Surrogate-model predictions for known or invented materials (not first-principles results).

MoGe$_2$O$_6$ (1 1 -1) (C2/c), from the bulk band edges by ML-r2SCAN+U => IP 6.7 eV
lithium copper indium sulfide (LiCuIn$_2$S$_4$) (I-4), (1 0 1) slab, from the bulk band edges by ML-r2SCAN+rVV10 => IP 5.5 eV
CsNa$_9$CdAg$_{15}$Cl$_{27}$ (1 0 1) (Pnma), from the bulk band edges by ML-r2SCAN+rVV10 => IP 5.9 eV
Sr$_3$Fe$_2$(SeO$_3$)$_6$ (11-20) (R-3c), from the bulk band edges by ML-r2SCAN+U => IP 6.1 eV
CdAs (Pbca), (001) surface, from the bulk band edges by ML-HSE06 => IP 4.7 eV
Sc(NH$_3$)Br$_3$ (0 1 1) (P-1), from the bulk band edges by ML-r2SCAN+rVV10 => IP 7.1 eV
lead indium sulfide (PbIn$_2$S$_4$) (Pnma), (1 0 1) slab, from the bulk band edges by ML-HSE06 => IP 6.5 eV
lanthanum scandium molybdenum oxide (LaScMoO$_6$) (P312), (10-12) slab, from the bulk band edges by ML-HSE06 => IP 7.9 eV